Surrogate-model predictions

- C-type Tm2O3(110) with a D88 Ti5Si3(10-10) overlayer: ML-r2SCAN+rVV10 (remark: this method failed a lab check: work of separation) W_sep 2.95 J/m^2
- Re(0001) deposited on WSi-terminated W5Si3(110): ML-r2SCAN+rVV10 (remark: this method has passed no lab check, and failed one on pairs that react) W_sep 5.04 J/m^2
- cubic Mo3Ga(111) with an orthorhombic PdGe(011) overlayer: ML-r2SCAN+rVV10 W_sep 3.69 J/m^2
- rhombohedral RbTmO2(10-11) with an ε-GaSe(0001) overlayer: ML-r2SCAN+rVV10 W_sep 0.26 J/m^2
- tetragonal AgInS2(101) with a trigonal Pr2O2S(0001) overlayer: ML-r2SCAN+rVV10 W_sep 0.64 J/m^2
- Cmcm NbB(001) on R-3m B6O(10-11): ML-r2SCAN+rVV10 (remark: this method failed a lab check: work of separation) W_sep 3.54 J/m^2
- Pm-3m MgAu(110) on Pnma Cr3C(010): ML-r2SCAN+rVV10 W_sep 3.29 J/m^2
- tetragonal CuGaS2(101) with a hexagonal Mg(10-11) overlayer: ML-r2SCAN+rVV10 (remark: this method failed a lab check: work of separation) W_sep 1.3 J/m^2
- monoclinic ZrTe3(001) with a hexagonal Hf(10-11) overlayer: ML-r2SCAN+rVV10 W_sep 2.3 J/m^2
- CoAl(110) on Re-ended ReB2(0001) (rhenium diboride structure): ML-r2SCAN+rVV10 (remark: this method has passed no lab check, and failed one on pairs that react) W_sep 4.8 J/m^2
- cubic La2Hf2O7(110) with an orthorhombic YF3(010) overlayer: ML-r2SCAN+rVV10 W_sep 0.79 J/m^2
- cubic AlAs(100) with a tetragonal BiOF(001) overlayer: ML-r2SCAN+rVV10 W_sep 0.79 J/m^2
- orthorhombic LaYO3(001) with a hexagonal WC(10-10) overlayer: ML-r2SCAN+rVV10 (remark: this method failed a lab check: work of separation) W_sep 1.82 J/m^2
- P-421c Pd4Se(100) on Fd-3m CoAl2O4(110): ML-r2SCAN+rVV10 (remark: this method failed a lab check: work of separation) W_sep 1.62 J/m^2
- cubic ZrIr3(100) with a B2 ThTe(111) overlayer: ML-r2SCAN+rVV10 W_sep 4.14 J/m^2
- P63/mmc NbSe2(0001) on Pm-3m LuPd(110): ML-r2SCAN+rVV10 W_sep 2.18 J/m^2
- cubic PbSe(100) with a hexagonal BN(0001) overlayer: ML-r2SCAN+rVV10 W_sep 0.33 J/m^2
- P63/mmc BN(0001) on Fm-3m RbI(100): ML-r2SCAN+rVV10 W_sep 0.25 J/m^2
- cubic HfRu(111) with a NaCl-type HoS(100) overlayer: ML-r2SCAN+rVV10 W_sep 2.59 J/m^2
- Rh(001) deposited on YPO4(100): ML-r2SCAN+rVV10 (remark: this method failed a lab check: a work of adhesion's change between two substrates) W_sep 1 J/m^2
- rhombohedral Ca2Pt3O8(0001) with a hexagonal ZrB2(0001) overlayer: ML-r2SCAN+rVV10 (remark: this method failed a lab check: work of separation) W_sep 7.56 J/m^2
- tetragonal Ba3TiS5(001) with a tetragonal Ta2B(001) overlayer: ML-r2SCAN+rVV10 (remark: this method failed a lab check: work of separation) W_sep 1.6 J/m^2
- cubic GaP(110) with an α-Al(100) overlayer: ML-r2SCAN+rVV10 (remark: this method failed a lab check: work of separation) W_sep 1.22 J/m^2
- Pnma SrHfO3(010) on C2/c Li3TaO4(001): ML-r2SCAN+rVV10 W_sep 2.43 J/m^2
- tetragonal BaMoO4(001) with a monoclinic HfSe3(001) overlayer: ML-r2SCAN+rVV10 W_sep 0.26 J/m^2
- hexagonal WC(10-10) with a face-centered cubic Ag(110) overlayer: ML-r2SCAN+rVV10 W_sep 2.24 J/m^2
- rhombohedral RbLuS2(10-14) with a cubic NiAl(110) overlayer: ML-r2SCAN+rVV10 (remark: this method failed a lab check: work of separation) W_sep 0.73 J/m^2
- tetragonal NiF2(100) with a cubic NbN(100) overlayer: ML-r2SCAN+rVV10 (remark: this method failed a lab check: work of separation) W_sep 1.25 J/m^2
- cubic NaCl(100) with a monoclinic NdS2(100) overlayer: ML-r2SCAN+rVV10 W_sep 0.71 J/m^2
- Pm-3m SrTl(110) on P6422 TaSi2(10-10): ML-r2SCAN+rVV10 W_sep 1.91 J/m^2
- Hf(0001) on Ta2O5(100) (B-type pentoxide structure): ML-r2SCAN+rVV10 (remark: this method failed a lab check: a work of adhesion's change between two substrates) W_sep 2.95 J/m^2
- tetragonal Ba2ZnN2(001) with a tetragonal NdOBr(001) overlayer: ML-r2SCAN+rVV10 W_sep 0.45 J/m^2